Estimates for ideal, clean interfaces

crystal, functional, ideal work of separation [J/m^2]
hexagonal La (0001)/Ca (111), ML-predicted r2SCAN+rVV10, 1.29
LaMg2 (100)/LiPb (10-11), ML-predicted r2SCAN+rVV10, 1.68